Compound	Space group	Functional	Result
copper cobalt gallium fluoride CuCoGaF6	P-31c, no. 163	ML-r2SCAN+U	hole mass 17.5 m_e
Lu4Zr3GaO9F9	P-1	ML-DFT (r2SCAN)	hole mass 4.5 m_e
Tl2Co3F8	C2/m	ML-r2SCAN+U	hole mass 7.1 m_e
CaScAlCO6	C2, no. 5	ML-DFT (r2SCAN)	hole mass 5.4 m_e
SrCaV6Cr6O22	P21	ML-DFT (r2SCAN)	hole mass 11.5 m_e
rubidium cerium chloride Rb4CeCl7	C2/m, no. 12	ML-r2SCAN+U	hole mass 48 m_e
barium fluosilicate	P-31c, no. 163	ML-DFT (r2SCAN)	hole mass 10.4 m_e
Sb12H12Br2N2Zn	P21212, no. 18	ML-r2SCAN+rVV10	hole mass 1.08 m_e
Cd(H2PO3)2·H2O	P-1, no. 2	ML-r2SCAN+rVV10	hole mass 5.4 m_e
indium titanium fluoride In2TiF6	C2/m, no. 12	ML-r2SCAN+U	hole mass 0.80 m_e
nickel manganese oxide Ni2MnO4	Cmmm, no. 65	ML-r2SCAN+U	hole mass 1.82 m_e
Bi2O2(SO3)	Pnma	ML-DFT (r2SCAN)	hole mass 1.81 m_e
K2Ca28Te7As15P	Cmm2, no. 35	ML-r2SCAN+rVV10, without spin-orbit coupling, averaged at 300 K, over all directions	mean hole mass 1.10 mₑ
yttrium aluminium garnet	Pm, no. 6	ML-DFT (r2SCAN)	hole mass 4.7 m_e
C5H9BI3CuNO3	Cc, no. 9	ML-r2SCAN+rVV10	hole mass 5.7 m_e
potassium magnesium iridium fluoride K7MgIrF13	Pbcm, no. 57	ML-r2SCAN+rVV10	hole mass 23.9 m_e